According to ML-r2SCAN meta-GGA, Ti8AuSr2 in P-31m has a highest plasma frequency of 1.96 eV.

According to ML-r2SCAN meta-GGA, hexagonal MoRuGe in P-6m2 has a highest plasma frequency of 6.10 eV.

According to ML-r2SCAN meta-GGA, Ta5Ge in Cmmm has a highest plasma frequency of 4.19 eV.

According to ML-r2SCAN meta-GGA, orthorhombic Mg4Zn15Sn in Fmm2 has a highest plasma frequency of 6.88 eV.